Surrogate-model predictions

Crystal & Case & Method & Binding energy (positive if they attract) (Te_C(+2) + Zn_Si(-2) → Te_C–Zn_Si(0)) [eV] \\
\hline
4H-SiC & Te at a site normally held by C and the Zn-on-Si substitution on neighbouring sites & ML-estimated HSE06 & 2.73 \\